Predictions of a model fitted to DFT for materials that may not exist.

MgCO3(10−14) (calcite type)–Sb(0001) interface; ML-r²SCAN+rVV10 (remark: this method failed a lab check); wetting angle θ 102 degrees
ScMoO4 [Cmmm], (021) surface, from the bulk band edges; ML-r²SCAN+U; E_vac − E_CBM 4.93 eV
KTbCd4P8O26 [C2/m]; ML-r2SCAN meta-GGA; highest infrared-active longitudinal optical mode frequency 1295 1/cm
Hf9TiAu2 [Fm-3m]; ML-r2SCAN meta-GGA; real part of the relative permittivity at 633 nm -7.9
Ba2Ag12Ni5 [R-3m]; ML-r2SCAN meta-GGA; interband contribution to ε2 at 2 eV 15.4
TlMoO4 [P-1], at 300 K; ML-r2SCAN meta-GGA; heat-capacity-weighted anharmonic linewidth-to-frequency ratio in percent 5.46
ZnSe2O7 [P-1]; ML-r2SCAN meta-GGA; stiffness matrix element C66 19.2 GPa
Ti3TaMn2 [P4/mmm]; ML-r2SCAN meta-GGA; normalized volume derivative of the magnetic moment, (V/M)(dM/dV) 7.06
MgSc4TeO10 [P1]; ML-r2SCAN meta-GGA; highest longitudinal piezoelectric constant e 0.50 C/m²
PbSb2S4 [Cccm]; ML-r2SCAN meta-GGA; stiffness matrix element C33 51 GPa
Sc6RhAu5 [Pmma]; ML-r2SCAN meta-GGA; vibrational Helmholtz energy A_vib at 50 K 22.4 meV atom⁻¹
Ba4LaTi5O15 [C2/m]; ML-r²SCAN+U; transverse elastic wave velocity vt 4.20 km/s